Estimates for ideal, clean interfaces

With surrogate r2SCAN+rVV10, we obtain for trigonal CaMg$_{2}$Sb$_{2}$(10$\bar{1}$1) covered by cubic LaMg$_{2}$(100) (remark: this method failed a lab check: work of separation) a work of separation of 0.99 J/m².
Calculations on orthorhombic PbBr$_{2}$(100) covered by L12 Ni$_{3}$Si(100) with surrogate r2SCAN+rVV10 (remark: this method failed a lab check: work of separation) yield a work of separation of 1.14 J/m².